Learned estimates of DFT results for materials that may not exist (not simulated directly):

When Si₁₈H₃₂N₈O₆WS₄ (P1̄) is calculated with ML-hybrid DFT (HSE06), the predicted band gap Eg is 2.50 eV.
We ran ML-hybrid DFT (HSE06) on Tl₁₆Mg₈Ga₇SbF₅₆ (C2/m) and found that its predicted band gap Eg is 4.45 eV.
We ran ML-hybrid DFT (HSE06) on LiYP2O7 (Cmcm) and found that its predicted band gap Eg is 7.32 eV.
When NaSnSb₂ (P6/mmm) is calculated with ML-GW (G₀W₀@HSE06), the predicted band gap Eg is 0.21 eV.
We ran ML-hybrid DFT (HSE06) on rubidium hexafluorohafnate(IV) (Rb₂HfF₆) (P3̄m1) and found that its predicted band gap Eg is 9.45 eV.
We ran ML-hybrid DFT (HSE06) on Na₂BaCdI₆ (R3) and found that its predicted band gap Eg is 3.61 eV.
We ran ML-DD-RSH-CAM with spin-orbit coupling on CaTh₄(SbO₄)₆ (C2) and found that its predicted band gap Eg is 5.88 eV.
We ran ML-hybrid DFT (HSE06) on NiThVSe4 (Cm) and found that its predicted band gap Eg is 1.08 eV.
When NiRhIrPd (P4mm) is calculated with ML-hybrid DFT (HSE06), the predicted band gap Eg is 0.00 eV.
We ran ML-hybrid DFT (HSE06) on AgCoGeO₄ (Pnma) and found that its predicted band gap Eg is 2.66 eV.
When LaNdMgO₄ (P4/mmm) is calculated with ML-GW (G₀W₀@r2SCAN) (remark: 4f levels left out), the predicted band gap Eg is 4.35 eV.
We ran ML-GW (G₀W₀@HSE06) on CdBe₂Se₃ (Cc) and found that its predicted band gap Eg is 4.01 eV.
When Ta₂HgO₆ (Pbcn) is calculated with ML-hybrid DFT (HSE06), the predicted band gap Eg is 4.31 eV.
When Lu₂Mg₂H₁₀Os₂Pb (Pmm2) is calculated with ML-GW (G₀W₀@r2SCAN), the predicted band gap Eg is 1.86 eV.
When MnTl3Fe6Cu3Te12S (P-1) is calculated with ML-hybrid DFT (HSE06), the predicted band gap Eg is 0.34 eV.
When K₄NaNb₂Al₃Mo₆O₃₀ (P1̄) is calculated with ML-hybrid DFT (HSE06), the predicted band gap Eg is 5.00 eV.
We ran ML-hybrid DFT (HSE06) on Ba₃Bi₂Sb₄ (C2/m) and found that its predicted band gap Eg is 0.00 eV.
We ran ML-hybrid DFT (HSE06) on Sr₇Ru₄O₁₉ (C2/m) and found that its predicted band gap Eg is 0.51 eV.
When Zn₄InAlP₂Se₄ (Pm) is calculated with ML-G0W0 with spin-orbit coupling, the predicted band gap Eg is 2.46 eV.
We ran ML-hybrid DFT (HSE06) on InTaNiS₃ (Cmcm) and found that its predicted band gap Eg is 0.00 eV.
When In7Mo2O14 (C2/m) is calculated with ML-hybrid DFT (HSE06), the predicted band gap Eg is 0.75 eV.
We ran ML-hybrid DFT (HSE06) on RbSrMnBr₅ (C2/c) and found that its predicted band gap Eg is 5.02 eV.
When K₂InPuBr₆ (P2₁/c) is calculated with ML-hybrid DFT (HSE06), the predicted band gap Eg is 2.85 eV.
We ran ML-hybrid DFT (HSE06) on Na₆CoCl₈ (R3̄m) and found that its predicted band gap Eg is 4.46 eV.
We ran ML-hybrid DFT (HSE06) on Hf₁₀Mg₃ZnN₁₁ (P1̄) and found that its predicted band gap Eg is 0.00 eV.
We ran ML-hybrid DFT (HSE06) on CuAl₅Te₈ (F4̄3m) and found that its predicted band gap Eg is 0.91 eV.
We ran ML-hybrid DFT (HSE06) on Sb4TeSe5 (P21) and found that its predicted band gap Eg is 1.20 eV.
We ran ML-G0W0 with spin-orbit coupling on ScZrVCo₃Ge₂Bi (Cm) and found that its predicted band gap Eg is 0.82 eV.
We ran ML-hybrid DFT (HSE06) on Ca₆MnN₅ (P6₃/mcm) and found that its predicted band gap Eg is 2.25 eV.
When Lu₈Mg₃S₆N₆ (P1) is calculated with ML-hybrid DFT (HSE06), the predicted band gap Eg is 2.65 eV.
When TlAu₃S₂ (Ima2) is calculated with ML-hybrid DFT (HSE06), the predicted band gap Eg is 1.66 eV.
When Mg₃Cu₂Be (Fd3̄m) is calculated with ML-hybrid DFT (HSE06), the predicted band gap Eg is 0.00 eV.